At the ML-r2SCAN+U level, TaVO4 (space group P21/c) shows a predicted minimum direct band gap of 1.18 eV. According to ML-hybrid DFT (HSE06), Rb2Co2PdS4 (space group C2/m) has a predicted minimum direct band gap of 1.93 eV. At the ML-r2SCAN+U level, FeCdSiH5 (space group C2/c) shows a predicted minimum direct band gap of 1.00 eV. At the ML-r2SCAN+rVV10 level, Tl2AcSbTe4 (space group C2/m) shows a predicted minimum direct band gap of 1.03 eV. According to ML-DFT (r2SCAN), NaIn3Cr2O8(OH)6 (space group R-3m) has a predicted minimum direct band gap of 2.96 eV. At the ML-r2SCAN+U level, CdAu2O4 (space group I41/amd) shows a predicted minimum direct band gap of 1.74 eV. At the ML-DFT (r2SCAN) level, NaAl2O3(OH) (space group P21/m) shows a predicted minimum direct band gap of 5.96 eV. According to ML-hybrid DFT (HSE06), NaPaF6 (space group C2/m) has a predicted minimum direct band gap of 6.78 eV. At the ML-r2SCAN+U level, Cu2In2O5 (space group Pna21) shows a predicted minimum direct band gap of 1.40 eV. At the ML-r2SCAN+rVV10 level, CsK3Ag2Sb2 (space group Pm) shows a predicted minimum direct band gap of 1.47 eV. At the ML-hybrid DFT (HSE06) level, B14H10N2Sr (space group P-1) shows a predicted minimum direct band gap of 5.01 eV. At the ML-DFT (r2SCAN) level, KAuF6 (space group P-1) shows a predicted minimum direct band gap of 2.64 eV.